# Learned estimates of DFT results for materials that may not exist (not first-principles results)

We ran ML-r2SCAN meta-GGA on SrMn2Sb2 (P4/nmm) and found that its plasma frequency ωp is 1.36 eV.
When Ca7YPd12Au16 (Pm) is calculated with ML-r2SCAN meta-GGA, the plasma frequency ωp is 3.67 eV.
When Mn5NiRh4 (No. 123) is calculated with ML-r2SCAN meta-GGA, the plasma frequency ωp is 4.25 eV.
We ran ML-r2SCAN meta-GGA on AcCo2Al9 (P6/mmm) and found that its plasma frequency ωp is 3.18 eV.
When TiBe6 (No. 139) is calculated with ML-r2SCAN meta-GGA, the plasma frequency ωp is 4.57 eV.
When Sc3In3Tc5Rh (No. 63) is calculated with ML-r2SCAN meta-GGA, the plasma frequency ωp is 2.86 eV.
We ran ML-r2SCAN meta-GGA on W2VB6 (No. 224) and found that its plasma frequency ωp is 6.63 eV.
When Fe4Al11 (P-1) is calculated with ML-r2SCAN meta-GGA, the plasma frequency ωp is 1.79 eV.
When Sc4NiB6 (No. 5) is calculated with ML-r2SCAN meta-GGA, the plasma frequency ωp is 2.45 eV.
We ran ML-r2SCAN meta-GGA on CaAu2Al3 (No. 12) and found that its plasma frequency ωp is 4.66 eV.
We ran ML-r2SCAN meta-GGA on Ba4Al5InHg2Pd (No. 123) and found that its plasma frequency ωp is 3.09 eV.
When Lu2Ta3N4 (I4/mmm) is calculated with ML-r2SCAN meta-GGA, the plasma frequency ωp is 4.42 eV.